Estimates, from a fitted model

For each compound: ML-estimated bandgap [electronvolts]; ML-estimated thermal conductivity κ [W/(cm K)]; ML-estimated Debye temperature [K]
Rb$_{2}$PbSe$_{3}$: 1.24 0.0066 127
Sr$_{2}$LaTaO$_{6}$: 4.58 0.018 383
EuCu$_{3}$Fe$_{0.8}$In$_{3.2}$O$_{12}$: 1.35 0.041 454
GeTeS: 1.58 0.022 179
MgSi$_{0.5}$Ge$_{0.5}$P$_{2}$: 2.12 0.14 417
Cu2.91Zn0.09LiSn2O6: 2.26 0.037 383
Rb$_{2}$SnI$_{0.3}$Cl$_{5.7}$: 3.62 0.0072 150
Rb$_{2}$Cu$_{2}$W$_{3}$Au$_{2}$O$_{12}$: 2.19 0.010 225
NbCrS$_{4}$: 0.75 0.051 313
CeBe$_{2}$H$_{7}$: 2.51 0.051 543
ZnGa$_{6}$Tl$_{5}$S$_{15}$: 2.74 0.0080 208
Mn$_{1.69}$Cu$_{1.28}$P$_{1.8}$Cr$_{0.2}$O$_{8}$: 2.29 0.030 450
Cr$_{0.97}$W$_{0.03}$O$_{3}$: 1.42 0.043 240
AsP$_{0.95}$Si$_{0.05}$Pt: 0.54 0.16 402
Na2PdSe2: 1.25 0.015 207
RbEuPSe4 (Ama2, No. 40): 1.97 0.009 157